Estimates, from a fitted model

Columns: ML-estimated band gap [eV]; ML-estimated static permittivity; ML-estimated Debye temperature Θ_D [K]; ML-estimated formation enthalpy per atom [eV/atom]; ML-estimated highest phonon frequency [cm-1]
NaSbGe2O6 3.88 9.3 354 -1.82 890
F$_2$Hg$_3$Se$_2$ 2.37 19.9 141 -0.89 330
As$_{1.9}$Cu$_{0.1}$S$_3$ 1.94 11.9 204 -0.18 410
orthorhombic FeNd₃O₆ (Cmc2₁, no. 36) 2.95 17.4 403 -3.24 650
CsGeIrO4 2.24 7.8 273 -1.59 820
CsO$_8$SbSe$_2$ 4.03 9.6 234 -1.27 930
Li$_2$NiS$_8$Ti$_3$ 0.47 24.0 364 -1.33 410
Ga$_2$Se$_4$Sr (Imma, #74) 2.85 9.9 223 -1.22 290
BeIn2Se4 (I-4) 2.15 10.2 227 -0.72 460
SrSe0.99S0.01 3.93 9.4 261 -2.35 150
Co$_3$MnO$_9$Sr$_3$ 1.13 14.0 391 -2.18 670
Ca$_2$Ga$_8$O$_{15}$Pb 4.25 14.2 375 -2.36 830
La$_2$MgO$_4$ 5.06 30.0 452 -3.52 620
Nd$_2$S$_4$Zn 2.61 16.2 286 -1.97 350
Ag$_2$EuSe$_4$Sn 1.53 13.7 158 -0.80 230
GeSb2Te3 0.45 117 184 -0.16 170
Cd$_2$GaAgSe$_{3.2}$S$_{0.8}$ 1.64 9.7 198 -0.62 330
AgInTe$_{0.81}$Se$_{1.19}$ 1.06 10.9 162 -0.39 210
Al0.9In0.1N 4.96 9.7 820 -1.47 800
Ag$_2$O$_4$Zn$_3$ 2.24 10.0 283 -1.17 600
Na$_{0.9}$Ag$_{0.1}$AsSe$_2$ 1.79 18.9 190 -0.54 260
BaGa$_2$GeSe$_{5.99}$S$_{0.01}$ 2.35 12.7 213 -1.00 320
K$_{0.94}$Tl$_{0.06}$GdC$_2$O$_6$ 5.49 8.4 363 -2.36 1500
Sr$_{0.02}$Li$_{0.9}$Al$_{0.1}$Ge$_{1.98}$N$_3$ (Cmc2$_1$, #36) 3.90 9.5 638 -0.53 880